* LiIO2F2 in No. 2: ML-HSE06 predicted electronic band gap 5.6 eV
* Pr2Zn in No. 139: ML-r2SCAN plasma frequency 3.6 eV
* CsIr3O6 in No. 63: ML-r2SCAN shear modulus G 25 GPa
* ordered Ba0.25Sr0.75O in No. 65, N_O: ML-HSE06 (remark: further charges may be stable) acceptor ionization energy (−/0) 2.4 eV
* Bi(0001) on top of LaGaO3(120): ML-r2SCAN+rVV10 (remark: this method failed a lab check) interfacial cleavage energy 0.4 J/m²
* ScCo6Tc2Po2 in No. 194: ML-r2SCAN predicted electronic band gap 0.0 eV
* MgNi6Ga5 in No. 71: ML-r2SCAN shear modulus G 54 GPa
* La3ZnInSe7 in P63: ML-r2SCAN+rVV10 (remark: without LO-TO splitting) highest-frequency Γ mode without LO–TO splitting 257 cm-1